Estimates, from a fitted model

# ML-estimated band gap [electron volts]; ML-estimated room-temperature thermal conductivity [W/m·K]; ML-estimated characteristic Debye temperature [kelvins]
CsGe0.1Cu0.9Br3: 1.5 0.48 126
EuAgAsS4 (space group Ama2): 1.6 0.8 207
Rb2In2GeSe6: 2.2 0.67 157
Sn0.1Ti0.9O2: 3.2 4.9 701
CdAgPS4: 2.7 0.9 228
SrHgTe2: 1.1 0.58 151
Sb0.14P0.86: 0.32 7.1 287
zinc metagermanate: 4.7 7.2 491